Rough figures, taken from calculations and perturbed at random.

Within the approximate HSE06 approximation, the metastable (-/2-) double acceptor level below the conduction band for a C_{O}-F_{i} pair in baddeleyite (zirconium dioxide) (remark: C_O–F_i(-1) can rearrange into a lower defect; the host may rearrange around C_O–F_i(-1); C_O–F_i can rearrange into a lower defect) takes the value about 0.85 eV.
Q: What is the approximate PBE0 (+/-) transition level above the valence band for an Al_{Zn}-O_{i} pair in IGZO (#10, atomically ordered alloy)? A: about 1.7 eV.
For K migration by the interstitial mechanism in LaAlO3 (R-3c, rhombohedral, charge +1), the 3D migration barrier at the approximate HSE06 level of theory is about 1.22 eV.
The approximate HSE06 result for the metastable (5+/4+) transition level below the conduction band of a C_{O}-La_{Hf} pair in HZO (#7, atomically ordered alloy) (remark: the host may rearrange around C_O–La_Hf(+5); C_O–La_Hf(+5) may not be converged) is about 2.48 eV.
The entry for carbon occupying the nitrogen site at the boundary between the In0.25Ga0.75N layer and the underlying GaN(0001) (2.85 × 10¹⁴ atoms per square centimeter) records the approximate HSE06 energy of segregation to the interface from within GaN as -0.18 eV.
The predicted 3D migration barrier for the magnesium–vacancy pair moving on the niobium sublattice in bcc niobium metal (#229), using approximate r2SCAN, is 1.00 eV.
The predicted change in the band offsets of In0.5Al0.5As relative to InP for Sc substituting for Al or In at the In0.5Al0.5As/InP(001) interface (1.43 × 10¹⁴ atoms per square centimeter), using approximate HSE06, is 0.0 eV.
The n-type barrier height that approximate r2SCAN+rVV10 with HSE06 band edges assigns to Zn(0001) on CaO(001) (rock salt structure) is 2.87 eV.
Checked the approximate HSE06 association energy (neutral pair from neutral constituents, energy released on pairing) for C on N's site next to interstitial H in β-Si3N4 (P63/m) and got about 4.1 eV.
We report the approximate HSE06 (0 0 1) in-plane migration barrier for interstitial tantalum (Ta_{i}) diffusion in rutile stannic oxide (#136, triply positive) (remark: At the lowest form or the saddle a carrier is only weakly bound, and spreads over much of the supercell) as about 1.98 eV.
